Estimated by a model fitted to DFT

formula & method & remark & ideal work of separation (W$_{sep}$) [J/m²] \\
\hline
ZnS(111)B [F$\bar{4}$3m] on top of Mg$_2$Ge(111) [Fm$\bar{3}$m] & ML-r²SCAN+rVV10 & - & 1.29 \\
LuS(100) [Fm$\bar{3}$m] on top of V$_8$N(100) [P4$_2$/mnm] & ML-r²SCAN+rVV10 & - & 2.66 \\
FeNi$_3$(110) [Pm$\bar{3}$m] on top of CoGe$_2$(110) [Cmce] & ML-r²SCAN+rVV10 & - & 3.91 \\
LiPd(10$\bar{1}$0) [P$\bar{6}$m2] on top of PbTiO$_3$(100) [P4mm] & ML-r²SCAN+rVV10 & this method failed a lab check: work of separation & 2.05 \\